Output of a DFT surrogate for materials that may not exist.

We ran ML-r2SCAN+rVV10 and r2SCAN on In8Al23BiP32 in P-42m and found that its 66 component of the elastic stiffness tensor in Voigt notation is 40.9 GPa.
When orthorhombic Ru<sub>6</sub>Te<sub>6</sub>Yb in Amm2 is calculated with ML-r²SCAN, the 66 component of the elastic stiffness tensor in Voigt notation is 41.6 GPa.
When orthorhombic AlGeIn<sub>2</sub>Te<sub>4</sub> in Pmn2<sub>1</sub> is calculated with ML-r2SCAN+rVV10, the 66 component of the elastic stiffness tensor in Voigt notation is 12.6 GPa.
When SrCa7Ag8Se8F8 in P4/nmm is calculated with ML-r²SCAN, the 66 component of the elastic stiffness tensor in Voigt notation is 33.3 GPa.
When orthorhombic Ca<sub>2</sub>O<sub>6</sub>PtW in Fdd2 is calculated with ML-r2SCAN+U, the 66 component of the elastic stiffness tensor in Voigt notation is 39.9 GPa.
We ran ML-r²SCAN on orthorhombic P<sub>2</sub>PdSr in Cmcm and found that its 66 component of the elastic stiffness tensor in Voigt notation is 33.0 GPa.
When orthorhombic AlIr<sub>2</sub>La<sub>2</sub>NiSn<sub>2</sub> in Cmcm is calculated with ML-r²SCAN, the 66 component of the elastic stiffness tensor in Voigt notation is 35.8 GPa.
When Zn3Mn2O8 in Cmce is calculated with ML-r2SCAN+U, the 66 component of the elastic stiffness tensor in Voigt notation is 49.6 GPa.
When monoclinic CaMgO<sub>8</sub>S<sub>2</sub> in C2/m is calculated with ML-r2SCAN+U, the 66 component of the elastic stiffness tensor in Voigt notation is 40.4 GPa.
We ran ML-r²SCAN on tetragonal GaTe<sub>5</sub> in I4/mcm and found that its 66 component of the elastic stiffness tensor in Voigt notation is 15.0 GPa.
When tetragonal CsFO<sub>5</sub>Ta<sub>2</sub> in P4<sub>1</sub>2<sub>1</sub>2 is calculated with ML-r²SCAN, the 66 component of the elastic stiffness tensor in Voigt notation is 68.3 GPa.
We ran ML-r²SCAN on Sr2Ni2Cu in Immm and found that its 66 component of the elastic stiffness tensor in Voigt notation is 35.5 GPa.